Cs2SSe2 (Cmc21), (001) surface
functional: ML-r2SCAN+rVV10
surface energy: 0.3 J/m²